# Values estimated by a neural network for materials that may not exist (not simulated directly)

## ordered Sr₀.₅Ca₁.₅Sn (Pmc2₁, #26)
ML-r2SCAN results
predicted least direct gap slope with log volume: 1.7 eV

## La₆RhTe₂ (lanthanum rhodium telluride) (P-62m, #189)
ML-r2SCAN results
formation energy with spin-orbit coupling: -1.0 eV/atom

## LaPt₂AuSi (lanthanum platinum gold silicide) (P4/nmm, #129)
ML-r2SCAN results
cohesive energy with spin-orbit coupling: 5.5 eV/atom

## digallium selenide (Ga₂Se) (Cmm2, #35)
ML-r²SCAN+rVV10 results
rms Fermi velocity: 6.5 ×10⁵ m/s

## MgMn7Si8Pd8 (Cmmm)
ML-r2SCAN results
states at Fermi level: 0.31 per eV per atom

## BaSc₂MgO₅ (barium scandium magnesium oxide) (I4/mcm, #140)
ML-r2SCAN results
electron mass (in the ab plane): 0.9 m_e

## YMg₄Cr₃SeS₉ (P-1, #2)
ML-r2SCAN results
elastic constant (C33): 142 GPa

## intermetallic Zr₂Ni₂GaBi (C2/m, #12), 300 K
ML-r²SCAN+rVV10 results
frequency below which heat is carried (90%): 118 cm-1

## La₄PoBiSeS (Pmn2₁, #31)
ML-r²SCAN+rVV10 results
reflectance (dip in reflectance): 21 %

## dicalcium silicide (Ca₂Si) (Pnma, #62), Kᵢ center, at the allowed chemical potentials that minimize its formation energy
ML-r²SCAN with HSE06 band edges results
remark: further charges may be stable
formation energy with Fermi level at valence band top (charge +1): 1.9 eV

## SrAl₂H₈ (strontium aluminum hydride) (C2/c, #15)
ML-r2SCAN results
formation energy with spin-orbit coupling: -0.3 eV/atom

## NaErS₂ (10-14) (R-3m) on top of Sr₂SnS₄ (010) (Ama2)
ML-r²SCAN+rVV10 results
interface dipole: 0.5 eV

## NaCa₂BO₄ (I-42m, #121)
ML-r2SCAN results
largest longitudinal g: 116 mV m/N

## Ag₂NbF₈ (silver niobium fluoride) (C2/m, #12)
ML-r2SCAN results
width of hyperbolic range: 0.94 eV

## Li₆CuSc₄O₁₀ (lithium copper scandium oxide) (P-1, #2), 300 K
ML-r2SCAN results
lattice thermal conductivity (c): 4 W/(m K)

## iridium sesquiselenide (Ir₂Se₃) (R-3c, #167), 300 K
ML-r2SCAN results
median lifetime (heat carriers): 35 ps